Learned estimates of DFT results for materials that may not exist.

| crystal | symmetry | case | functional | remark | result |
|---|---|---|---|---|---|
| arsenic telluride(10-1) | No. 11 | from the bulk band edges | ML-HSE06 | - | ionization energy 4.92 eV |
| TlYSe3 | No. 160 | nitrogen incorporated on the selenium sublattice | ML-HSE06 | further charges may be stable | transition level above valence band (0/-1) 0.15 eV |
| Mg3Al10Ni5Pt6 | Immm | - | ML-r²SCAN | - | plasma frequency 4.12 eV |
| a-Tb0.7Ba0.3Se0.98N0.25/MoS2 monolayer heterojunction | - | - | ML-r²SCAN with hybrid band edges | a learned potential made the glass; this method failed a lab check; 4f levels left out | electron barrier 2.13 eV |
| Cs2Na4Mn5GeBr20 | Pm | - | ML-r²SCAN+U+rVV10 | - | mean electron effective mass 1.86 m_e |
| ZnBe2Se2S | No. 44 | beryllium monovacancy, growth conditions giving the lowest defect formation energy | ML-r²SCAN with HSE06 band edges | further charges may be stable | formation energy with Fermi level in mid gap 0.52 eV |
| AgSbO3/LaAlO3 heterojunction, pseudomorphic on KNb0.5Sb0.5O3(001) | - | - | an ML model of a dielectric-dependent hybrid+SOC | this method failed a lab check | hole barrier from the first layer into the second 0.53 eV |
| Ag3Sn (001) [Pmmn]/Li2O (111) [Fm-3m] Schottky contact | - | - | ML-r²SCAN+rVV10 with HSE06 band edges | this method failed a lab check | electron barrier 4.51 eV |